Q: What does ML-r²SCAN+rVV10 give for the (0001) surface of RbSc3O5 (P-6m2)?
A: The ionization potential is 1.75 eV.

Q: What does ML-DFT-r2SCAN give for the (102) surface of CaCdBe2S4 (I-42m)?
A: The ionization potential is 5.92 eV.

Task: estimate the ML-DFT-r2SCAN result for the (100) Cu2Mg2SiS2Cl2 surface (I-4m2, No. 119).
Answer: ionization potential 4.66 eV

Task: estimate the ML-DFT-r2SCAN result for the (10-14) NaLaTe2 surface (R-3m, No. 166).
Answer: ionization potential 5.03 eV